Approximate values from a learned model (not first-principles results).

ML-DD-RSH-CAM predicts that Ge on Al's site in Ca3AlAs3 (space group P63/m) (remark: further charges may be stable) has a transition level ε(-/0) measured from the VBM of 1.4 eV.
ML-r2SCAN predicts that dilute-limit Se incorporation in bcc metallic rhodium has a solution enthalpy referenced to the pure solute element of 0.9 eV.